Rb₃Np₂NbAs₆ (space group C2/m) / ML-HSE06 / predicted band gap: 0.1 eV
orthorhombic barium dihydride / ML-HSE06 / predicted band gap: 3.8 eV
Gd5Fe2Bi3O15 (space group Pnma) / ML-HSE06 / predicted band gap: 3.2 eV
Rb₂PbSnCl₆ (space group P2₁/c) / ML-HSE06 / predicted band gap: 2.6 eV
KRb₂NpSe₃S (space group C2/m) / ML-HSE06 / predicted band gap: 1.3 eV
Be₄Ni₂Se₅S (space group P4̄m2) / ML-GW (G0W0@HSE06) / predicted band gap: 1.8 eV
LiBeP (space group R3m) / ML-HSE06 / predicted band gap: 1.8 eV
Sr2Mn3Tl5Cl15 (space group P1) / ML-HSE06 / predicted band gap: 1.4 eV
Ti3CuTeO8 (space group Cm) / ML-HSE06 / predicted band gap: 1.9 eV
Y4W6O23F (space group P-1) / ML-HSE06 / predicted band gap: 1.4 eV
MgCdHgTe₃ (space group Pca2₁) / ML-HSE06 / predicted band gap: 1.6 eV
Zn₂InO₄ (space group Fd3̄m) / ML-HSE06 / predicted band gap: 0.0 eV
La₅Np₅H₈Br₁₂ (space group P2₁2₁2₁) / ML-HSE06 / predicted band gap: 1.5 eV
Cs₃Au₂Br (space group P4/mmm) / ML-HSE06 / predicted band gap: 2.1 eV
MgMnGe (space group Pnma) / ML-HSE06+D3 / predicted band gap: 0.1 eV
Mg₄HgSe₅ (space group P2₁) / ML-G0W0 with spin-orbit coupling / predicted band gap: 3.2 eV
potassium chlorosulfonate (space group Pnma) / ML-HSE06 / predicted band gap: 6.5 eV
CsMgNiCl₆ (space group C2) / ML-HSE06 / predicted band gap: 1.5 eV
Ba₂(O₂)F₂ (space group C2/m) / an ML model of an optimally tuned hybrid with spin-orbit coupling / predicted band gap: 6.9 eV
Ba₃MgRh₂O₉ (space group Amm2) / ML-HSE06 / predicted band gap: 0.6 eV
MgGa2Se4 (space group P-42m) / ML-HSE06+D3 / predicted band gap: 2.3 eV
Sr₂ZnGe₂OSe₆ (space group C2) / ML-HSE06 / predicted band gap: 2.6 eV
SrGa₄Hg₄F₁₈ (space group P2₁) / ML-HSE06 / predicted band gap: 3.5 eV
LaSnSb₂ (space group P4/mmm) / ML-HSE06 / predicted band gap: 0.0 eV